Predictions of a model fitted to DFT for possibly hypothetical materials.

Within ML-r2SCAN, VNiGa (#194) is found to have an energy of formation of -0.33 eV per atom. La5NiS2 (#55) was studied in ML-r²SCAN+rVV10, where its energy of formation equals -1.23 eV per atom. ZnSc2Mo3N6 (#156) was studied in ML-r²SCAN+rVV10, where its energy of formation equals -1.10 eV per atom. CaNiOs2O8 (#65) was studied in ML-r²SCAN+U, where its energy of formation equals -1.51 eV per atom.